Neural-network predictions for real and hypothetical materials:

Compound	Method	Remark	Result
Si22.2Y8.3Ti4.2O65.3 glass	ML-r²SCAN	a learned potential made the glass	predicted energy gap including band tails 3.44 eV
germanium-antimony-sulfur glass (33 at.% Ge, 27 at.% Sb and 40 at.% S)	ML-HSE06	a learned potential made the glass	predicted bandgap without tail states 1.63 eV
gallium-antimony-tellurium-selenium glass (28 at.% Ga, 22 at.% Sb, 17 at.% Te and 33 at.% Se)	ML-r²SCAN+D3	a learned potential made the glass	predicted bandgap without tail states 1.46 eV
amorphous Sr51Si49 oxynitride with 33% N	ML-r²SCAN	a learned potential made the glass	predicted energy gap including band tails 2.80 eV
Al20.1Si18.6O49N12.3 glass	ML-HSE06	a learned potential made the glass	predicted energy gap including band tails 4.59 eV
Ta25Sc6.2O62.6N6.2 glass	ML-r²SCAN	a learned potential made the glass	predicted energy gap including band tails 3.16 eV
amorphous Si78Al16Ti6 oxynitride with 21% N	ML-r²SCAN	a learned potential made the glass	predicted energy gap including band tails 2.44 eV
amorphous Ta39Sb27Y25Ti9 oxynitride with 31% N	ML-r²SCAN	a learned potential made the glass	predicted energy gap including band tails 2.49 eV
glassy gallium-germanium-silicon (74 at.% Ga, 16 at.% Ge and 10 at.% Si)	ML-r²SCAN+D3	a learned potential made the glass	predicted bandgap without tail states 1.68 eV
germanium-antimony-selenium glass (10 at.% Ge, 38 at.% Sb and 52 at.% Se)	ML-HSE06	a learned potential made the glass	predicted bandgap without tail states 1.71 eV
amorphous Se79Ta21 oxide	ML-HSE06	a learned potential made the glass	predicted energy gap including band tails 4.15 eV
Si17.8Ta8.6La6.6O67 glass	ML-r²SCAN	a learned potential made the glass	predicted energy gap including band tails 4.09 eV
silicon-arsenic-tellurium-selenium glass (25 at.% Si, 14 at.% As, 41 at.% Te and 20 at.% Se)	ML-r²SCAN+D3	a learned potential made the glass	predicted bandgap without tail states 1.46 eV
amorphous S51Y29Ta20 oxynitride with 25% N	ML-HSE06	a learned potential made the glass	predicted energy gap including band tails 3.79 eV
Si20.1Ta11.5Al4.3O41N23 glass	ML-r²SCAN	a learned potential made the glass	predicted energy gap including band tails 2.49 eV
amorphous S70Ti30 oxide	ML-HSE06	a learned potential made the glass	predicted energy gap including band tails 4.02 eV
amorphous Ge30Ga9Se46Te15	ML-r²SCAN+D3	a learned potential made the glass	predicted bandgap without tail states 1.38 eV
Sc18.9Si17Ti1.9O54.8N7.5 glass	ML-r²SCAN	a learned potential made the glass	predicted energy gap including band tails 3.09 eV
gallium-silicon-selenium glass (25 at.% Ga, 36 at.% Si and 39 at.% Se)	ML-HSE06	a learned potential made the glass	predicted bandgap without tail states 2.20 eV
amorphous Al51Sc41Ti8 oxide	ML-r²SCAN	a learned potential made the glass	predicted energy gap including band tails 3.41 eV
silicon-arsenic-tellurium-selenium glass (35 at.% Si, 17 at.% As, 11 at.% Te and 37 at.% Se)	ML-HSE06	a learned potential made the glass	predicted bandgap without tail states 2.26 eV
gallium-germanium-sulfur glass (7 at.% Ga, 9 at.% Ge and 84 at.% S)	ML-HSE06	a learned potential made the glass	predicted bandgap without tail states 2.75 eV
amorphous Se34Sb21Si6Te39	ML-r²SCAN+D3	a learned potential made the glass	predicted bandgap without tail states 1.20 eV
Y35.6Mg3.6Si1.2O59.5 glass	ML-r²SCAN	a learned potential made the glass	predicted energy gap including band tails 3.92 eV
amorphous As70Al30 oxide	ML-HSE06	a learned potential made the glass	predicted energy gap including band tails 4.66 eV
amorphous Ti50Al50 oxide	ML-r²SCAN	a learned potential made the glass	predicted energy gap including band tails 2.96 eV
amorphous Al57Sb43 oxide	ML-r²SCAN	a learned potential made the glass	predicted energy gap including band tails 2.96 eV
Ge31.4Al2.4O66.3 glass	ML-r²SCAN	a learned potential made the glass	predicted energy gap including band tails 3.76 eV
amorphous Sb45Ta35La20 oxynitride with 16% N	ML-r²SCAN	a learned potential made the glass	predicted energy gap including band tails 2.76 eV
amorphous 96SiO2–4TiO2 (mol%)	ML-r²SCAN	a learned potential made the glass	predicted energy gap including band tails 4.41 eV
gallium-arsenic-selenium glass (15 at.% Ga, 35 at.% As and 50 at.% Se)	ML-r²SCAN+D3	a learned potential made the glass	predicted bandgap without tail states 1.58 eV
amorphous Sr49Si25Al17Mg9 oxide	ML-HSE06	a learned potential made the glass	predicted energy gap including band tails 4.94 eV